Sr4LaSb5 (space group I4/m) was studied in ML-r2SCAN+rVV10, where its Fermi velocity v_F (rms) equals 4.22 ×10⁵ m/s.